Estimates, from a fitted model

Columns: ML-estimated band gap [electronvolts]; ML-estimated volume per atom [Å³]; ML-estimated linear thermal expansion coefficient [10⁻⁶/K]
EuFeGeS4 | 1.8 22.3 12.7
Pr0.9Eu0.1In3O6 | 3.2 13.36 9.2
TbNbO3 | 1.3 12.50 8.2
Ba0.2Cd0.8Ag2SnSe4 (#82) | 1.3 27.4 7.4
K3Mn(BO2)5 | 4.2 13.11 16.5
Cu1.83Ni0.17O | 2.4 12.53 2.0
ZnO0.98Cl0.02 | 3.3 12.22 4.6
MnBiIO2 | 2.2 20.1 14.0
Sn0.5Ca0.5Se | 1.1 26.8 16.3
MnHgSBr | 2.3 25.4 24.6
Sr0.98La0.02SnO3 | 4.4 13.16 8.9
CeAg6I9O27 | 3.0 15.66 22.5
Tb4Se3O10F6 | 5.0 14.16 13.4
Mo0.2W0.8O2 | 1.0 10.97 5.0
Bi0.75Sb1.25Te0.17Se2.83 | 0.67 27.6 16.7
KDyTe2 | 2.3 35.1 18.1